# Machine-learning estimates for materials that may not exist (not calculations)

[ML-r2SCAN+rVV10] cubic HoAs (100) deposited on cubic Al (100), fit 2 (remark: this method failed a lab check): interface separation energy = 1.13 J m-2
[ML-r2SCAN+rVV10] orthorhombic NiSb2 (010) deposited on hexagonal YCuO2 (11-22) (remark: this method failed a lab check): interface separation energy = 0.91 J m-2
[ML-r2SCAN+rVV10] orthorhombic BaTiO3 (010) deposited on monoclinic As2Se3 (010), fit 2 (remark: this method failed a lab check): interface separation energy = 0.43 J m-2
[ML-r2SCAN+rVV10] trigonal MgBr2 (0001) deposited on tetragonal WSi2 (001) (remark: this method failed a lab check): interface separation energy = 0.26 J m-2